Surrogate-model predictions

Crystal, Symmetry, System, Theory, Remark, (−1/−2) double acceptor level above the valence band [eV]
monoclinic hafnium dioxide, #14, O(Hf)-Al(Hf) pair, ML-predicted HSE06, shallow levels aren't counted, 3.42